Estimates for ideal, clean interfaces

When tetragonal iron platinum (100) grown on body-centered tetragonal indium(001) is calculated with surrogate r2SCAN+rVV10, the W_sep is 2.87 J m⁻².

We ran surrogate r2SCAN+rVV10 on wurtz-stannite copper zinc silicon sulfide (010) grown on cubic germanium(111) and found that its W_sep is 0.92 J m⁻².